The numbers that follow are not calculations or measurements: all are machine-learned estimates of what the specified method would give. Some random noise has been added.

As for an interstitial Ni atom sitting between the Ga (α-gallium) film and the Si(110) surface (remark: an idealized interface), the segregation energy (energy change on moving the dopant from inside the semiconductor to its most stable interface site) with ML-r2SCAN comes out at -1.1 eV.
Density functional theory with ML-r2SCAN puts the interface segregation energy (lowest-energy interface site minus semiconductor bulk site) for a single Ti interstitial at the interface between Zr5Si3 and Si(111) (remark: an idealized interface) at -2.4 eV.
The ML-r2SCAN data give the best-site segregation energy for Ag at an interstitial site at the interface of Si(001) with an overlayer of GdSi2 (remark: an idealized interface) as -2.9 eV.
As for one Au atom in an interstitial position at an interface site in the YPt2/Si(001) stack (remark: an idealized interface), the dopant segregation energy (positive if the dopant prefers the semiconductor interior to every interface site) with ML-r2SCAN comes out at about -2.5 eV.
